Au5Co2In5Y5 [I213], (321) facet / ML-r²SCAN / work function φ 3.8 eV
SiC2N4 (100) with a LaSF (001) overlayer / ML-r2SCAN+rVV10 with HSE06 band edges / valence band offset of LaSF with respect to SiC2N4 0.2 eV
La2SiO5 (10-1) with a ferroelectric orthorhombic ZrO2 (110) overlayer / ML-r2SCAN+rVV10 (remark: this method failed a lab check) / work of separation (WoS) 1.7 J/m²
stack of two Cu2Br(OH)3 monolayers / ML-r2SCAN+rVV10 (remark: this method failed a lab check) / reversible work of separation per unit interface area 0.67 J/m²
Sn3GaFe5Rh3 [P3m1] / ML-HSE / estimated bandgap energy 0.0 eV
Ca6TbNi9Ge14Pd5 [Cmcm] / ML-r²SCAN / plasma energy ħω_p 3.5 eV
film of Cu3Au (111) on BaO (001) / ML-r2SCAN+rVV10 with HSE06 band edges / Schottky barrier Φ_n 1.8 eV
Ga2CaSe4 [I422], temperature: 300 / ML-r2SCAN+rVV10 / r2SCAN-BTE orientationally averaged lattice thermal conductivity at 300 K in the isotopically pure limit 2.1 W/m·K
Zn12Mg21CaSr2O36 [Cmc21] / ML-r2SCANh / formation energy per atom -2.5 eV atom⁻¹
Bi2Al4O9 (100) with a cubic TaN (100) overlayer / ML-r2SCAN+rVV10 (remark: this method failed a lab check) / work of separation (WoS) 0.7 J/m²
SnZrSe3 [Pnma] / ML-HSE06+D3 / ε_inf 10
1L-PtSe2 on a NbC (100) electrode / ML-r2SCAN+rVV10 with HSE06 band edges (remark: this method failed a lab check) / Schottky barrier Φ_n 0.5 eV